To the reader: each result here is what a machine-learned model estimates the named functional would give, not a calculation or measurement. Some random noise has been added.

The surrogate HSE06 binding energy for neutral pair from neutral constituents (energy released on pairing) for interstitial Li next to interstitial vanadium in β-Ga2O3 (C2/m) is 0.1 eV.
Modelling Ti_i-Ru_Al in wurtzite aluminum nitride (No. 186) with surrogate HSE06, one finds that the binding energy of the complex (neutral defects, energy released on pairing) is 3.88 eV.
Question: For S at a site normally held by Ge at the plane of contact between TiAl3 and Ge(001) (remark: an idealized interface), what is the segregation energy (dopant energy at the best interface site minus that inside the semiconductor) in surrogate r2SCAN? Answer: about -1.9 eV.
Surrogate r2SCAN puts the solute segregation energy (energy with the dopant at its preferred interface site less that with it in the semiconductor) for an interface between ScAl3 (Cu3Au type) and Si(110) containing substitutional Zn on the Si site (remark: an idealized interface) at -2.4 eV.
The relaxed film-substrate work of separation for an interface holding Ti at an areal density of 9.5 nm^-2 between Ag(111) and SiO2(111) (α-cristobalite structure) (remark: this method failed a lab check: a work of adhesion's change between two substrates), according to surrogate r2SCAN+rVV10, is 1.9 J/m².
Surrogate r2SCAN puts the work of adhesion (energy per area to part the interface into relaxed surfaces, leaving the impurity where the energy is lower) for the Au(001)/AlF3(01-12) (rhombohedral trifluoride type) junction incorporating F at an areal density of 5.0 nm^-2 (remark: not checked against measurements) at 1.0 J/m².
With the surrogate r2SCAN functional, the work of adhesion (energy per area to part the interface into relaxed surfaces, leaving the impurity where the energy is lower) for a film of Be(0001) on KBr(110) (rock salt type) with 2.8e14 atoms/cm² of Cr at the interface (remark: not checked against measurements) works out to 0.56 J/m².
Note that the surrogate HSE06 binding energy (positive if they attract) (between neutral defects) for the complex formed by a Ba atom occupying an Al lattice site and Zn at an interstitial site in θ-alumina (C2/m) is 5.9 eV.
Entry for In(101) bonded to ZrO2(001) (baddeleyite structure) with B impurities at 1.3e15 cm⁻² in between (remark: this method failed a lab check: a work of adhesion's change between two substrates): surrogate r2SCAN+rVV10 work of adhesion (energy per area to part the interface into relaxed surfaces, leaving the impurity where the energy is lower) = 1.2 J/m².
The binding energy Eb for neutral pair from neutral constituents (> 0 is attractive) for a vacancy of Sc next to interstitial Na in cubic Sc2O3 (Ia-3), according to surrogate HSE06, is 7.3 eV.
The entry for S on the Si sublattice in the interfacial region of ErSb (rock salt)/Si(110) (remark: an idealized interface) records the surrogate r2SCAN bulk-to-interface segregation energy as -3.3 eV.
The surrogate HSE06 value of the pair binding energy (neutral charge states, negative if unbound) for single-layer WS2 containing an added Zr atom on top of the layer and Si occupying one S site as nearest neighbours is 3.15 eV.
Within the surrogate r2SCAN approximation, the dopant segregation energy (best interface site relative to the semiconductor interior, negative if the interface is preferred) for the Mo_i defect at the boundary between Ge(001) and a film of ZrNi3 (remark: an idealized interface) takes the value -2.70 eV.
For a vacancy decorated with two B on adjacent substitutional sites in diamond-cubic Ge (Fd-3m) with an extra Nb atom between lattice sites attached (remark: all defects neutral), surrogate HSE06 gives the stepwise interstitial binding energy as 4.5 eV.
The surrogate HSE06 functional places the interstitial trapping energy (energy before capture minus energy after, neutral charge states throughout) for one Ti atom in an interstitial position bound to a vacancy with three Al on neighbouring lattice sites in elemental silicon at 1.98 eV.
For reference, the surrogate HSE06 binding energy (positive = bound) for neutral pair from neutral constituents for the N(i)–Au(i) complex in rhombohedral AlLaO3 is 1.7 eV.
